ML-r2SCAN+rVV10 gives ZnIn3AsSe4 (P1) an ε_s of 11. ML-r2SCAN+rVV10 with HSE06 band edges gives a Cd-on-Mg antisite (CdMg) in ordered Mg0.5Cd0.5Te (Cm, monoclinic) (growth conditions most conducive to defect formation) (remark: further charges may be stable) a defect formation energy at mid-gap of 0.0 eV.